Neural-network predictions for materials that may not exist (not first-principles results)

Within ML-r2SCAN, Ca3Ge2P4 (space group P21/c) is found to have a hole effective mass m$_p$* of 0.67 m_0. a-Be$_2$O$_5$ on top of Ge was studied in ML-r²SCAN with hybrid band edges (remark: a learned potential made the glass; this method failed a lab check), where its electron injection barrier equals 3.58 eV. rhombohedral Zr$_2$Au$_2$Pd$_{15}$ (space group R$\bar{3}$m, #166) was studied in ML-r2SCAN, where its Drude plasma frequency equals 3.45 eV. monoclinic Ba$_{16}$Al$_{16}$O$_{15}$N$_{16}$S (space group Cm, #8) was studied in ML-r²SCANh, where its predicted E$_{gap}$ equals 3.00 eV. Within ML-r2SCAN, tetragonal Mn$_6$Co$_5$Ni$_4$Pt$_5$(102) (space group I4mm, #107) is found to have a work function of 4.42 eV. rhombohedral Hg$_8$HfTi$_7$O$_{24}$ (space group R3, #146) was studied in ML-r²SCANh (remark: without LO-TO splitting), where its highest Γ-point phonon frequency equals 793 cm⁻¹. The neutral Se vacancy in tetragonal ordered CdTe$_{0.2}$Se$_{0.8}$ (space group I$\bar{4}$, #82) (Se-rich) was studied in ML-r²SCAN+rVV10, where its formation enthalpy equals 2.94 eV. Within ML-r2SCAN, Sc2Co3Si (space group P63/mmc) is found to have a Drude plasma frequency of 2.51 eV. Im-3m Ta(110) on Fm-3m Rb2SnCl6(110) was studied in ML-r²SCAN+rVV10 with HSE06 band edges (remark: this method failed a lab check), where its n-type Schottky barrier equals -0.08 eV. MgS0.8125Se0.0625Te0.125/GaAs on Si0.5Ge0.5(001) was studied in ML-HSE06 + spin-orbit coupling (remark: this method failed a lab check), where its VBM of MgS$_{0.8125}$Se$_{0.0625}$Te$_{0.125}$ relative to GaAs equals -1.53 eV. Within ML-LDA, orthorhombic Hf$_2$ZrSn$_2$Se (space group Pmmn, #59) is found to have a rigidity modulus of 59 GPa. Within ML-r²SCAN+U, IrV3S9 (space group C2/c) is found to have a hole effective mass m$_p$* of 2.54 m_0. amorphous Hf84Ta11B5 oxide was studied in ML-r²SCAN+rVV10 (remark: a learned potential made the glass), where its Young's modulus equals 142 GPa. the hexagonal CdS(0001)A/monoclinic LuNbO$_4$(22$\bar{1}$) interface was studied in ML-r²SCAN+rVV10 with HSE06 band edges, where its VBM of CdS relative to LuNbO$_4$ equals 1.90 eV. Within ML-HSE06, amorphous Y43Ta33Si24 oxynitride with 22% N (remark: a learned potential made the glass) is found to have a predicted E$_g$ including tail states of 3.98 eV. Within ML-r2SCAN, Ag2Zn (space group P-43m) is found to have a predicted E$_{gap}$ of 0.00 eV.